Surrogate-model predictions

With estimated HSE06, we obtain for C on In's site next to Ge on In's site in bixbyite In2O3 (space group Ia-3) an E$_{bind}$ for C$_{In}^{+}$ + Ge$_{In}^{+}$ -> (C$_{In}$-Ge$_{In}$)$^{2+}$ (energy released on pairing) of 0.35 eV.